Rough figures, taken from calculations and perturbed at random.

The approximate r2SCAN value of the binding energy (positive if they attract) (Hf_In(+1) + Si_Ga(+1) → Hf_In–Si_Ga(+2)) for a pair made of a hafnium-on-indium substitution and a silicon-on-gallium substitution in ZnGaInO4 (P2/m, ordered mixed crystal) is about -0.16 eV.
Checked the approximate r2SCAN+rVV10 with HSE06 band edges hole barrier for monoclinic MgGeO3(110) covered by 413 MAX phase AlTi4N3(0001) (remark: this method failed a lab check: a barrier's change between two metals on one substrate) and got about 3.4 eV.
For a SnS2/BiOI van der Waals heterostructure (remark: this method failed a lab check: barrier for holes), the hole barrier from the lower sheet into the upper at the approximate r2SCAN+rVV10 with HSE06 band edges level of theory is 1.1 eV.
What does approximate r2SCAN give for the top of the highest hop in which the guest moves of diffusion of arsenic-site sulfur via arsenic vacancies in ordered zinc-blende In0.5Ga0.5As (P-4m2, charge state +2) (remark: The search reached its limit of time before it had tried every likely hop, so a lower path is likelier than usual; The guest and the vacancy have formal charges of one sign, so they may repel, and be kept together only by the definition)? 2.35 eV.
For a cubic SrZrO3(100)/tetragonal BaCu2O2(001) stack, the valence offset (film less substrate) expected from approximate r2SCAN+rVV10 with HSE06 band edges is about -0.69 eV.
With the approximate HSE06 functional, the binding energy (positive if they attract) (Fermi level at the conduction band's bottom) for a pair made of a gallium-on-magnesium substitution and a nitrogen-on-oxygen substitution in MgO (Fm-3m) works out to -0.4 eV.
The approximate HSE06+SOC result for the hole barrier from the first layer into the second of an InAs/GaSb heterostructure grown on Al0.125Ga0.875Sb(110) is -0.6 eV.
With exchange and correlation described by approximate r2SCAN, the migration barrier (within the (0 0 1) plane) for iron diffusing interstitially in tetragonal SnO (P4/nmm, charge state +1, unpaired electrons: 3) is about 0.26 eV.
Note that the approximate HSE06 migration barrier (in all three dimensions) for zirconium diffusing interstitially in tetragonal TiSrO3 (I4/mcm, charge state +4) is about 3.1 eV.
If you need the conduction offset (film less substrate) for a cubic SrN2O6(111)/cubic Li2Se(111) stack, approximate r2SCAN+rVV10 with HSE06 band edges gives about -2.56 eV.
What does approximate r2SCAN give for the segregation energy (from the interior of Si0.75Ge0.25) of Mg_Ge or Mg_Si at the Si0.75Ge0.25/Si(001) interface (0.84×10¹⁴ cm⁻²) (remark: the alloy is an ordered stand-in)? 0.07 eV.
Our approximate r2SCAN estimate of the solute-vacancy binding energy (positive if they attract) for vanadium migration by the vacancy mechanism in Nb (Im-3m, bcc, on Nb's site, paired with a vacancy of Nb) is 0.11 eV.
Note on the Mo(Os) alloy at 400 K: segregation energy at the deepest site with approximate r2SCAN is -1.6 eV.
We report the approximate r2SCAN+rVV10 with HSE06 band edges valence offset (film less substrate) for a hexagonal GaN(10-10)/orthorhombic Sr2Si(100) stack as about -2.63 eV.
The table lists the approximate r2SCAN segregation energy (from the interior of Si0.75Ge0.25) for interstitial copper at the interface of Si0.75Ge0.25 grown on (001)-oriented silicon (1.69×10¹⁴ cm⁻²) (remark: the alloy is an ordered stand-in) as 0.0 eV.
In approximate r2SCAN+rVV10 with HSE06 band edges, the hole barrier associated with monolayer WS2 on W(111) (remark: the sheet didn't stay whole; this method failed a lab check: a barrier's change between two contacts, against spectra) is 1.62 eV.
Result for gold diffusing interstitially in β-Si3N4 (P6_3/m, charge state +1), approximate r2SCAN level, migration barrier (along [0 0 1]): about 0.20 eV.
